Estimated by a model fitted to DFT

Formula & Symmetry & Case & Functional & Remark & Result \\
\hline
beta-silicon nitride & - & Te-Ge pair (Te_N–Ge_Si) & ML-HSE06 & - & binding energy (positive if they attract) (Ge_Si(0) + Te_N(+1) → Ge_Si–Te_N(+1)) 0.15 eV \\
wurtzite GaN & P63mc & B on Ga's site next to Ba on Ga's site & ML-HSE06 & shallow levels aren't counted & transition level above valence band (+1/0) 0.64 eV \\
4H-silicon carbide & - & Ga-Ca pair (Ga_C–Ca_C) & ML-estimated HSE06 & shallow levels aren't counted & transition level above valence band (+3/+2) 0.35 eV \\
β-gallium oxide & - & P-F pair (P_O–F_O) & ML-predicted HSE06 & - & binding energy (positive if they attract) (F_O(+1) + P_O(+1) → F_O–P_O(+2)) -0.14 eV \\
theta-alumina & - & Zn-Si pair (Zn_Al–Si_Al) & surrogate HSE06 & - & binding energy (positive if they attract) (Si_Al(+1) + Zn_Al(-1) → Si_Al–Zn_Al(0)) 0.64 eV \\
diamond cubic silicon & No. 227 & Fe-Te pair (Feᵢ–Te_Si) & ML-estimated HSE06 & - & binding energy (positive if they attract) (Fermi level at mid-gap) -0.02 eV \\
monoclinic HfO2 & P21/c & Cu on Hf's site next to Sc on Hf's site & ML-estimated HSE06 & shallow levels aren't counted & transition level below conduction band (-2/-3) 3.45 eV \\
zincite (zinc oxide) & - & Li-Zr pair (Liᵢ–Zr_Zn) & estimated HSE06 & - & binding energy (positive if they attract) (Zr_Zn(+2) + Li_i(+1) → Zr_Zn–Li_i(+3)) -0.95 eV \\
zinc-blende gallium arsenide & - & In-Al pair (In_Ga–Al_Ga) & ML-estimated HSE06 & - & binding energy (positive if they attract) (between neutral defects) -0.01 eV \\
Ge & Fd-3m & Hf migration by the interstitial mechanism, diamond-cubic, charge +2 & ML-estimated r2SCAN & - & migration barrier 1.53 eV \\
hexagonal lanthanum oxide & No. 164 & vanadium in an interstitial position paired with H in an interstitial position & ML-HSE06 & shallow levels aren't counted & transition level above valence band (-1/-2) 4.83 eV \\
m-zirconia & - & Si-Si pair (Si_Zr–Si_O) & ML-HSE06 & - & binding energy (positive if they attract) (Si_O(+4) + Si_Zr(0) → Si_O–Si_Zr(+4)) 3.01 eV \\
cuprite cuprous oxide & No. 224 & Crᵢ diffusion, triply positive & surrogate r2SCAN & - & migration barrier 0.77 eV \\
cubic indium oxide & - & Te-Hf pair (Te_O–Hf_In) & ML-HSE06 & - & binding energy (positive if they attract) (Hf_In(+1) + Te_O(+2) → Hf_In–Te_O(+3)) -0.59 eV \\
orthorhombic disilicon dinitride oxide & No. 36 & Auᵢ diffusion, net charge 0 & ML-predicted r2SCAN & - & migration barrier 0.54 eV \\
ordered Hf₀.₅Zr₀.₅O₂ & No. 7 & La-Ge pair (La_Hf–Ge_Hf), modeled as an ordered alloy & ML-HSE06 & - & binding energy (positive if they attract) (Ge_Hf(0) + La_Hf(0) → Ge_Hf–La_Hf(0)) 0.67 eV \\